Surrogate-model predictions for possibly hypothetical materials (not calculations):

Calculations on Rh2AuAlF6 in C2/m with ML-r2SCAN shifted to the HSE06 gap yield a photon energy hν at the 10 per micron onset of direct absorption of 2.30 eV. With ML-r2SCAN+rVV10 shifted to the HSE06 gap, we obtain for CoP2Se2S2Cl in #1 a photon energy hν at the 10 per micron onset of direct absorption of 2.70 eV. With ML-r2SCAN shifted to the HSE06 gap, we obtain for ReK2F6 in #9 a photon energy hν at the 10 per micron onset of direct absorption of 7.36 eV. With ML-r2SCAN+rVV10 shifted to the HSE06 gap, we obtain for C5H11N in #14 a photon energy hν at the 10 per micron onset of direct absorption of 7.23 eV. Calculations on GaCr2Fe3(PO4)6 in P1 with ML-r2SCAN+U shifted to the HSE06 gap yield a photon energy hν at the 10 per micron onset of direct absorption of 3.07 eV. Calculations on VH3SeO3 in Pc with ML-r2SCAN+rVV10 shifted to the HSE06 gap yield a photon energy hν at the 10 per micron onset of direct absorption of 3.66 eV. With ML-r2SCAN shifted to the HSE06 gap, we obtain for MgCa2TeO6 in #14 a photon energy hν at the 10 per micron onset of direct absorption of 6.00 eV. Calculations on Mg3P4O14 in #2 with ML-r2SCAN+rVV10 shifted to the HSE06 gap yield a photon energy hν at the 10 per micron onset of direct absorption of 7.94 eV. With ML-r2SCAN shifted to the HSE06 gap, we obtain for V2SrTeO8 in #12 a photon energy hν at the 10 per micron onset of direct absorption of 3.23 eV. Calculations on Mg3Hf2ZrN6 in C2/m with ML-r2SCAN shifted to the HSE06 gap yield a photon energy hν at the 10 per micron onset of direct absorption of 3.46 eV. With ML-r2SCAN+rVV10 shifted to the HSE06 gap, we obtain for SrNd2Al2O7 in I4/mmm a photon energy hν at the 10 per micron onset of direct absorption of 6.21 eV. With ML-r2SCAN shifted to the HSE06 gap, we obtain for KCaN3H6 in #14 a photon energy hν at the 10 per micron onset of direct absorption of 5.45 eV. With ML-r2SCAN shifted to the HSE06 gap, we obtain for InLiK2F6 in #143 a photon energy hν at the 10 per micron onset of direct absorption of 8.49 eV. With ML-r2SCAN shifted to the HSE06 gap, we obtain for K4LiF5 in #87 a photon energy hν at the 10 per micron onset of direct absorption of 9.37 eV. Calculations on C28H34N8O4S2 in P-1 with ML-r2SCAN+rVV10 shifted to the HSE06 gap yield a photon energy hν at the 10 per micron onset of direct absorption of 3.74 eV. With ML-r2SCAN shifted to the HSE06 gap, we obtain for Zn4OF6 in P63mc a photon energy hν at the 10 per micron onset of direct absorption of 6.21 eV.